Q: What does ML-r2SCAN+rVV10 give for amorphous Ge0.87Sr0.09Zn0.04O1.87 (remark: a learned potential made the glass)?
A: The E_form is -1.84 eV/atom.

Q: What does ML-r²SCAN give for AgCd2InS4 (space group C2) (at 300 K)?
A: The isotopically pure lattice thermal conductivity is 1.49 W/mK.